{"compound": "amorphous Hf76P17In7 oxynitride with 68% N", "method": "ML-r2SCAN+rVV10", "remark": "a learned potential made the glass", "mass per unit volume [g/cc]": 8.87}
{"compound": "amorphous Zr52Ti48 oxide", "method": "ML-r2SCAN+rVV10", "remark": "a learned potential made the glass", "mass per unit volume [g/cc]": 4.80}
{"compound": "hafnium aluminum strontium oxide glass (Hf0.79Al0.13Sr0.08O1.855)", "method": "ML-r2SCAN+rVV10", "remark": "a learned potential made the glass", "mass per unit volume [g/cc]": 8.42}
{"compound": "amorphous Sn80S20 oxide", "method": "ML-r2SCAN+rVV10", "remark": "a learned potential made the glass", "mass per unit volume [g/cc]": 5.64}
{"compound": "aluminum magnesium germanium oxide glass (Mg/(Al+Mg+Ge) = 0.22, Ge/(Al+Mg+Ge) = 0.19)", "method": "ML-r2SCAN+rVV10", "remark": "a learned potential made the glass", "mass per unit volume [g/cc]": 3.48}
{"compound": "amorphous Co38B23Fe13Nb26", "method": "ML-r²SCAN", "remark": "a learned potential made the glass", "mass per unit volume [g/cc]": 8.13}
{"compound": "amorphous Zn59Ge27In14 oxide", "method": "ML-r2SCAN+rVV10", "remark": "a learned potential made the glass", "mass per unit volume [g/cc]": 5.42}
{"compound": "amorphous Ni56Nb44 oxide", "method": "ML-r2SCAN+rVV10", "remark": "a learned potential made the glass", "mass per unit volume [g/cc]": 5.04}
{"compound": "amorphous Al68Mo22Si10 oxide", "method": "ML-r2SCAN+rVV10", "remark": "a learned potential made the glass", "mass per unit volume [g/cc]": 3.79}
{"compound": "amorphous Ta52Zr24Ti18W6 oxide", "method": "ML-r2SCAN+rVV10", "remark": "a learned potential made the glass", "mass per unit volume [g/cc]": 6.53}
{"compound": "melt-quenched amorphous tantalum calcium oxynitride (Ca/(Ta+Ca) = 0.19, N/(N+O) = 0.5)", "method": "ML-r2SCAN+rVV10", "remark": "a learned potential made the glass", "mass per unit volume [g/cc]": 8.01}
{"compound": "silicon calcium aluminum phosphorus oxide glass (Ca/(Si+Ca+Al+P) = 0.28, Al/(Si+Ca+Al+P) = 0.23, P/(Si+Ca+Al+P) = 0.14)", "method": "ML-r2SCAN+rVV10", "remark": "a learned potential made the glass", "mass per unit volume [g/cc]": 2.70}
{"compound": "SiMgBZrON glass (25.8 at.% Si, 6.1 at.% Mg, 3 at.% B, 3 at.% Zr, 49.7 at.% O and 12.4 at.% N)", "method": "ML-r2SCAN+rVV10", "remark": "a learned potential made the glass", "mass per unit volume [g/cc]": 2.78}
{"compound": "IGTO glass (Sn:In:Ga = 44:38:18)", "method": "ML-r2SCAN+rVV10", "remark": "a learned potential made the glass", "mass per unit volume [g/cc]": 6.53}
{"compound": "zirconium bismuth oxide glass (Zr0.95Bi0.05O1.975)", "method": "ML-r2SCAN+rVV10", "remark": "a learned potential made the glass", "mass per unit volume [g/cc]": 5.71}
{"compound": "Se-Ge-Sb glass (38 at.% Ge and 10 at.% Sb, balance Se)", "method": "ML-r2SCAN+rVV10", "remark": "a learned potential made the glass", "mass per unit volume [g/cc]": 4.84}